# Estimates from a network trained on simulations for real and hypothetical materials (not simulated directly)

Within ML-DFT-r2SCAN, BaZn4CdP4O16 [P-1] is found to have a predicted band-gap energy of 4.1 eV.